crystal, space group, theory, result
PdCu2O4, "Fd-3m, No. 227", ML-r²SCAN+U, average linear thermal expansion coefficient at 300 K 7.0 ×10⁻⁶ K⁻¹
Ni2MnO5(OH), "Pmn2_1, No. 31", "ML-r²SCAN, quasi-harmonic to first order", r2SCAN-calculated average linear thermal expansivity at T = 300 K 7.6 ×10⁻⁶ K⁻¹